β-AlₓIn₁₋ₓGaO₃ (x = 0.75)–β-AlₓIn₁₋ₓGaO₃ (x = 0.5) heterointerface on a (010) β-Ga₂O₃ substrate
functional: an ML model of a dielectric-dependent hybrid with spin–orbit coupling
remark: this method failed a lab check
valence band offset Ev(β-Al₀.₇₅In₀.₂₅GaO₃) − Ev(β-Al₀.₅In₀.₅GaO₃): -0.20 eV